Approximate values from a learned model

| compound | symmetry | system | method | remark | result |
|---|---|---|---|---|---|
| PbMg6Sr3F20 | No. 12 | - | ML-r2SCAN | - | high-frequency dielectric constant 2.18 |
| InTlNp2Na2Cl12 | No. 6 | - | ML-r2SCAN+rVV10 | - | effective mass of holes 17.1 mₑ |
| PtP2Xe2F12 | No. 2 | - | ML-HSE06 | - | estimated VBM–CBM gap 3.53 eV |
| amorphous W0.62Zr0.38 alloy | - | - | ML-r2SCAN | a learned potential made the glass; the modulus is about 15% above a fully relaxed glass's | Young's modulus 128 GPa |
| SrMg4Sb3 | P-62m | - | ML-r2SCAN | - | estimated VBM–CBM gap 0.00 eV |
| Ga2S3 | I-42d | - | ML-r2SCAN | - | estimated VBM–CBM gap 2.52 eV |
| Ge8Ni15B6 | No. 225 | - | ML-r2SCAN | - | rigidity modulus 74 GPa |
| Mg11Sr6TeS16 | No. 35 | V_{Mg} center | ML-r2SCAN+rVV10 with HSE06 band edges | further charges may be stable | (0/−) defect level above the top of the valence band 0.98 eV |
| BiPdSi3 | Cmcm | neutral Bi vacancy, Bi-rich | ML-PBEsol | - | energy of formation 1.35 eV |
| Sr3Te2Se | P-3m1 | (10-10) surface, from the bulk band edges | ML-r2SCAN+rVV10 | - | VBM depth below vacuum 3.80 eV |
| PbMg26O27 | F-43m | - | ML-r2SCAN | - | ion-clamped dielectric constant (r²SCAN) 3.19 |
| ordered Ga0.875Al0.125As | No. 216 | Si_{Al} center | ML-r2SCAN with HSE06 band edges | further charges may be stable | (+/0) defect level above the top of the valence band 1.48 eV |
| amorphous Si62Ca38 oxynitride with 49% N | - | - | ML-r2SCAN with HSE06's shift | a learned potential made the glass; this method failed a lab check | estimated Tauc bandgap Eg 4.93 eV |
| Sr0.5Pb0.5Zr0.25Ti0.75O3/NaSbO3 heterojunction grown on AgTaO3(001) | - | - | an ML model of a dielectric-dependent hybrid with spin–orbit coupling | this method failed a lab check | barrier height for holes going from Sr0.5Pb0.5Zr0.25Ti0.75O3 to NaSbO3 1.82 eV |
| Sb(01-12)/SnS monolayer contact | - | - | ML-r2SCAN+rVV10 with HSE06 band edges | this method failed a lab check | Ec − EF at the interface 1.06 eV |
| ZrIr2 on CdSe(10-10) | - | - | ML-r2SCAN | - | interfacial energy γ 0.64 J/m^2 |